Estimates for ideal, clean interfaces

formula; theory; work of separation [J/m²]
hexagonal Co(0001)/Cu3Au-type NbIr3(111) junction; ML-r2SCAN+rVV10; 4.74